Within ML-DFT-r2SCAN, nickel containing dissolved scandium at 550 kelvin is found to have a grain boundary segregation free energy of -0.95 eV.
Within ML-DFT-r2SCAN, aluminum containing dissolved zirconium at 700 kelvin is found to have a grain boundary segregation free energy of -0.43 eV.
Within ML-DFT-r2SCAN, Tc solute in hcp Co at 650 K is found to have a grain boundary segregation free energy of -0.22 eV.
copper containing dissolved yttrium at 650 kelvin was studied in ML-DFT-r2SCAN, where its grain boundary segregation free energy equals -1.43 eV.
tungsten containing dissolved niobium at 900 kelvin was studied in ML-DFT-r2SCAN, where its grain boundary segregation free energy equals -0.29 eV.
Within ML-DFT-r2SCAN, tantalum containing dissolved lithium at 700 kelvin is found to have a grain boundary segregation free energy of -0.89 eV.
Within ML-DFT-r2SCAN, copper containing dissolved calcium at 700 kelvin is found to have a grain boundary segregation free energy of -1.35 eV.
N in Ni at 600 K was studied in ML-DFT-r2SCAN, where its grain boundary segregation free energy equals -0.85 eV.
titanium containing dissolved rhenium at 600 kelvin was studied in ML-DFT-r2SCAN, where its grain boundary segregation free energy equals -0.44 eV.
Within ML-DFT-r2SCAN, silver containing dissolved iron at 650 kelvin is found to have a grain boundary segregation free energy of -0.10 eV.
aluminum containing dissolved chlorine at 550 kelvin was studied in ML-DFT-r2SCAN, where its grain boundary segregation free energy equals -1.41 eV.
P in Al at 450 K was studied in ML-DFT-r2SCAN, where its grain boundary segregation free energy equals -0.61 eV.
Within ML-DFT-r2SCAN, rhodium containing dissolved lanthanum at 600 kelvin is found to have a grain boundary segregation free energy of -1.81 eV.
titanium containing dissolved lanthanum at 800 kelvin was studied in ML-DFT-r2SCAN, where its grain boundary segregation free energy equals -0.42 eV.
Within ML-DFT-r2SCAN, Ti in hcp Co at 500 K is found to have a grain boundary segregation free energy of -0.32 eV.
cobalt containing dissolved zinc at 450 kelvin was studied in ML-DFT-r2SCAN, where its grain boundary segregation free energy equals -0.16 eV.